Note: every value here is a machine-learned estimate of the named method's result; none was calculated or measured. Some random noise has been added.

The ML-r2SCAN+rVV10 result for the separation energy per unit area (after relaxation, impurity kept on the side that minimizes the energy) of a layer of Co(0001) on a substrate of YOF(0001) (rhombohedral oxyfluoride structure) with hydrogen at a dose of 9.4e14 cm^-2 sandwiched between them (remark: this method failed a lab check: a work of adhesion's change between two substrates) is 0.4 J/m^2.
For the relaxed interfacial work of separation for the Pt(001)/BiOCl(001) (matlockite structure) junction incorporating boron at an areal density of 11.9 nm^-2 (remark: this method failed a lab check: a work of adhesion's change between two substrates), the ML-r2SCAN+rVV10 value is about 0.4 J/m^2.
With the ML-r2SCAN+rVV10 functional, the relaxed separation energy per unit area for Nb(110) on PtCoO2(01-12) (delafossite structure) with 9.4e14 oxygen atoms per square centimetre trapped beneath the film (remark: this method has passed no lab check, and failed one on pairs that react) works out to 2.0 J/m^2.
The ML-r²SCAN number for the relaxed film-substrate work of separation of the interface between NiAl(110) and YF3(010) (β-YF3 structure) containing 3.6 oxygen atoms per square nanometre (remark: not checked against measurements) is 0.42 J/m^2.
ML-r2SCAN+rVV10 work of separation (relaxed separated slabs minus the joined interface, per unit area, with the impurity on its preferred side) for the Mo(110)/NaCl(110) (rock salt structure) boundary decorated with 4.6 atoms/nm² of boron (remark: this method failed a lab check: a work of adhesion's change between two substrates): about 0.6 J/m^2.
This section concerns the Ag(111)/RuO2(101) (rutile structure) junction incorporating 1.3e15 boron atoms per square centimetre (remark: not checked against measurements), whose relaxed separation work (lower of the values for leaving the impurity on the film or on the substrate) in ML-r²SCAN is 0.78 J/m^2.
The ML-r2SCAN+rVV10 functional places the work of separation after relaxation for an overlayer of Mg(0001) on Ti-ended Ti2AlN(0001) (211 MAX structure) with 9.1 atoms of nitrogen per square nanometre at the buried interface (remark: this method has passed no lab check, and failed one on pairs that react) at about 2.9 J/m^2.
ML-r2SCAN+rVV10 puts the relaxed film-substrate work of separation for the TiN(001)/ThO2(110) (fluorite structure) junction incorporating 3.8e14 atoms/cm² of phosphorus (remark: this method failed a lab check: a work of adhesion's change between two substrates) at 0.74 J/m^2.
Within the ML-r²SCAN approximation, the relaxed adhesion energy (work per area to split the interface, minimized over which surface keeps the impurity) for Pd(111) on Y2SiO5(001) (X2 oxyorthosilicate structure) with 1/2 ML of nitrogen where the two meet (remark: not checked against measurements) takes the value about 0.1 J/m^2.
